Properties predicted by machine learning (not calculations).

When Bi6 Co5 O31 Ru3 Y2 (P-1) is calculated with ML-r2SCAN+U (remark: without LO-TO splitting), the ω_max(Γ) is 700 cm^-1.
We ran ML-HSEsol on As3 Cs2 (Fmmm) (remark: without LO-TO splitting) and found that its ω_max(Γ) is 305 cm^-1.
We ran ML-r2SCAN+rVV10 on RuSe2 (Ibam) (remark: without LO-TO splitting) and found that its ω_max(Γ) is 297 cm^-1.
When O4 Se1 Si1 Tm2 (Pbcm) is calculated with ML-r2SCAN (remark: without LO-TO splitting), the ω_max(Γ) is 998 cm^-1.
We ran ML-r2SCAN+U on B7 Br1 Fe3 O13 (Fm-3m) (remark: without LO-TO splitting) and found that its ω_max(Γ) is 1268 cm^-1.
When Al1 Pd1 (P63/mmc) is calculated with ML-r2SCAN (remark: without LO-TO splitting), the ω_max(Γ) is 319 cm^-1.
When NaNi2CoO4 (P21/m) is calculated with ML-r2SCAN+U (remark: without LO-TO splitting), the ω_max(Γ) is 606 cm^-1.
We ran ML-r2SCAN on N8 Sc5 Ti3 (R-3m) (remark: without LO-TO splitting) and found that its ω_max(Γ) is 647 cm^-1.